Estimates from a network trained on simulations:

formula  functional  Schottky barrier to the conduction band [eV]
interface between RuAl(110) and BaWO4(001)  ML-r2SCAN+rVV10 with HSE06 band edges  1.97
interface between Sn(100) and BaWO4(101)  ML-r2SCAN+rVV10 with HSE06 band edges  2.75
interface between Pd(111) and LaOCl(001)  ML-r2SCAN+rVV10 with HSE06 band edges  2.24
Au(111) on Al2SiO5(001) (andalusite structure)  ML-r2SCAN+rVV10 with HSE06 band edges  4.22
Ir(111) on SrF2(111) (fluorite structure)  ML-r2SCAN+rVV10 with HSE06 band edges  4.30
interface between Cd(0001) and rutile-structured SiO2(110)  ML-r2SCAN+rVV10 with HSE06 band edges  2.51
interface between Sc(0001) and CaMoO4(112)  ML-r2SCAN+rVV10 with HSE06 band edges  0.57
interface between Pd(111) and TiO2-ended BaTiO3(001)  ML-r2SCAN+rVV10 with HSE06 band edges  0.47
interface between W(110) and Al-ended LiAlO2(101)  ML-r2SCAN+rVV10 with HSE06 band edges  2.88
interface between Ni(001) and YOF(0001)  ML-r2SCAN+rVV10 with HSE06 band edges  2.98
interface between Al3Sc(111) and Al2SiO5(001)  ML-r2SCAN+rVV10 with HSE06 band edges  3.00
interface between Co(0001) and ScN(001)  ML-r2SCAN+rVV10 with HSE06 band edges  -0.22
interface between K(110) and YF3(111)  ML-r2SCAN+rVV10 with HSE06 band edges  2.27
Ni(111) on ZnTiO3(0001) (ilmenite structure)  ML-r2SCAN+rVV10 with HSE06 band edges  2.08
interface between Os(0001) and CaSnO3(001)  ML-r2SCAN+rVV10 with HSE06 band edges  0.88
interface between V(110) and Li2SiO3(100)  ML-r2SCAN+rVV10 with HSE06 band edges  1.98
interface between Os(0001) and GaN(10−10)  ML-r2SCAN+rVV10 with HSE06 band edges  1.50
interface between W(110) and Na2O(110)  ML-r2SCAN+rVV10 with HSE06 band edges  0.03
interface between Ag(111) and YTaO4(−111)  ML-r2SCAN+rVV10 with HSE06 band edges  1.72
Ag(111) on LiTaO3(11−20) (lithium niobate structure)  ML-r2SCAN+rVV10 with HSE06 band edges  1.24
interface between Ba(110) and MgO(001)  ML-r2SCAN+rVV10 with HSE06 band edges  2.09
interface between Rh(001) and SrSnO3(001)  ML-r2SCAN+rVV10 with HSE06 band edges  0.61
Pb(001) on SiO2(110) (rutile structure)  ML-r2SCAN+rVV10 with HSE06 band edges  2.83
Zn(0001) on ZnWO4(010) (wolframite structure)  ML-r2SCAN+rVV10 with HSE06 band edges  0.51
interface between CuPd(110) and corundum-structured Al2O3(11−20)  ML-r2SCAN+rVV10 with HSE06 band edges  3.63
interface between CuPd(110) and Ta2O5(100)  ML-r2SCAN+rVV10 with HSE06 band edges  0.86
interface between Cr(110) and CeO2(111)  ML-r2SCAN+rVV10 with HSE06 band edges  0.61
interface between Pb(001) and α-cristobalite-structured SiO2(001)  ML-r2SCAN+rVV10 with HSE06 band edges  3.25
interface between TiAl(101) and Y2SiO5(−111)  ML-r2SCAN+rVV10 with HSE06 band edges  2.18
interface between Ni(001) and WO3(010)  ML-r2SCAN+rVV10 with HSE06 band edges  -0.02
Ni(001) on CaTiO3(100) (orthorhombic perovskite structure)  ML-r2SCAN+rVV10 with HSE06 band edges  0.25
interface between Mo(110) and YOF(0001)  ML-r2SCAN+rVV10 with HSE06 band edges  2.55